These notes report only estimates from a machine-learned model of what the named methods would give, not calculations or measurements. Some random noise has been added.

The value we adopt for the ML-HSE06 neutral binding energy (referenced to the two isolated neutral defects, positive if pairing is favoured) of a complex of F at a site normally held by O and Br at a site normally held by O at nearest-neighbour separation in Cu2O (Pn-3m) is 1.23 eV.
We consider a single Ga atom replacing Mo and substitutional Pd on the Mo site side by side in MoS2 (P63/mmc), for which the ML-HSE06 pair binding strength (energy by which the neutral pair lies below its separate neutral constituents) is about 0.66 eV.
Checked the ML-HSE06 neutral complex binding energy for substitutional Na as a nearest neighbour of W on a host lattice site in C and got 4.2 eV.
For a system consisting of the nearest-neighbour configuration of Sr occupying one B site and one Zr atom in an interstitial position in BN (F-43m) (remark: all defects neutral), the ML-HSE06 binding energy is about 4.6 eV.
Next is the Br-on-Sb substitution with C on the Ga sublattice as its nearest neighbour in GaSb (F-43m), where ML-HSE06 puts the binding energy (neutral pair relative to its separate neutral parts, positive if bound) at about 0.90 eV.
Estimated pair binding energy (neutral charge states, negative if unbound) for an extra Fe atom between lattice sites and an interstitial Nb atom on neighbouring sites in wurtzite AlN (ML-HSE06): about 1.4 eV.
We consider the nearest-neighbour configuration of the N-on-O substitution and Cu at an interstitial site in bixbyite Y2O3, for which the ML-HSE06 neutral-pair binding energy (positive when the pair is more stable than its separate neutral parts) is 4.4 eV.
Turning to the Au_i defect and the Nb-on-Ga substitution on neighbouring sites in zinc-blende GaAs, the ML-HSE06 pair binding strength (energy by which the neutral pair lies below its separate neutral constituents) amounts to about 1.52 eV.
The entry for the nearest-neighbour configuration of the Ni-on-In substitution and vanadium occupying one In site in InGaAs2 (P-4m2) records the ML-HSE06 neutral-state binding energy as 0.66 eV.
Applied to the As-on-Si substitution with N occupying one O site as its nearest neighbour in HfSiO4, ML-HSE06 gives the binding energy (energy released when two neutral defects form a neutral pair) as about 5.1 eV.
Density functional theory with ML-HSE06 puts the pair binding strength (energy by which the neutral pair lies below its separate neutral constituents) for one C atom in place of a host O atom and the V_O defect on neighbouring sites in monoclinic HfO2 at about 3.5 eV.
At the ML-HSE06 level, the pair binding energy (neutral charge states, negative if unbound) for the nearest-neighbour configuration of a single O vacancy and the Zr interstitial in InGaZnO4 (P2/m) is 0.52 eV.
Next is a complex of P at a site normally held by Se and an extra Ni atom on the monolayer at nearest-neighbour separation in monolayer WSe2, where ML-HSE06 puts the complex binding energy (sum of the two neutral formation energies minus that of the neutral pair) at 2.3 eV.
The short answer is that the ML-HSE06 pairwise binding energy for the 1NN complex of a vacant S site with a single Fe atom replacing Zn in ZnS (F-43m) (remark: all defects neutral) is 1.7 eV.
The entry for a defect pair in InGaZnO4 (P2/m) with the Re_In substitutional defect next to interstitial vanadium (remark: all defects neutral) records the ML-HSE06 pairwise binding energy as 2.0 eV.
At the ML-HSE06 level, the pair stabilization energy (energy saved by combining two neutral defects into a neutral complex) for Zn on the N sublattice with interstitial Nb as its nearest neighbour in Si2N2O is 3.2 eV.
ML-HSE06 neutral-state binding energy for Sc on the W sublattice paired with the O interstitial at nearest-neighbour distance in bulk 2H-WS2: 0.6 eV.
